Machine-learning estimates, not calculations

| Formula | Space group | System | Theory | Result |
|---|---|---|---|---|
| zinc-blende GaP | - | complex of one F atom in place of a host P atom and one Hf atom in place of a host Ga atom at nearest-neighbour separation | surrogate HSE06 | association energy for F_P(+2) + Hf_Ga(+1) → F_P–Hf_Ga(+3) -0.39 eV |
| wurtzite AlN | P63mc | Mg on Al's site next to interstitial Li | ML-HSE06 | binding energy for Mg_Al(0) + Li_i(+1) → Mg_Al–Li_i(+1) 0.3 eV |